Surrogate-model predictions

At the ML-r2SCAN+rVV10 level, C2/m TaAs2(20-1) on P-4m2 InGaAs2(100) [zincblende (110)] (remark: this method failed a lab check: work of separation) shows a work of separation of 1.02 J/m2.
At the ML-r2SCAN+rVV10 level, a film of hexagonal Ru(10-11) on trigonal GeO2(10-10) (remark: this method failed a lab check: work of separation) shows a work of separation of 2.96 J/m2.
At the ML-r2SCAN+rVV10 level, Fd-3m NdPt2(100) on P4/nmm BiOF(001) (remark: this method failed a lab check: work of separation) shows a work of separation of 1.46 J/m2.
At the ML-r2SCAN+rVV10 level, a film of cubic TiN(100) on monoclinic TiO(20-1) shows a work of separation of 3.38 J/m2.
At the ML-r2SCAN+rVV10 level, P213 RhSi(100) on P-4m2 InGaSb2(001) [zincblende (100)] (remark: this method failed a lab check: work of separation) shows a work of separation of 1.68 J/m2.
At the ML-r2SCAN+rVV10 level, P42/n Nb3Si(110) on C2/c Ta6S(001) shows a work of separation of 5.49 J/m2.
According to ML-r2SCAN+rVV10, Al-terminated Ti2AlN(0001) (211 MAX type) covered by Ni(111) (remark: this method has passed no lab check, and failed one on pairs that react) has a work of separation of 4.45 J/m2.
According to ML-r2SCAN+rVV10, a film of tetragonal Sn(101) on tetragonal CrO2(100) has a work of separation of 1.2 J/m2.
At the ML-r2SCAN+rVV10 level, a film of hexagonal SrPd5(10-10) on rhombohedral Pt2Te3(0001) shows a work of separation of 1.76 J/m2.
According to ML-r2SCAN+rVV10, Si-terminated Ti3SiC2(0001) (312 MAX type) covered by Fe(110) (remark: this method has passed no lab check, and failed one on pairs that react) has a work of separation of 4.47 J/m2.
At the ML-r2SCAN+rVV10 level, ZrO2(−111) (baddeleyite structure) covered by Pb(001) (remark: this method failed a lab check: a work of adhesion's change between two substrates) shows a work of separation of 0.45 J/m2.
According to ML-r2SCAN+rVV10, a film of tetragonal MnF2(110) on cubic SrTe(100) has a work of separation of 0.64 J/m2.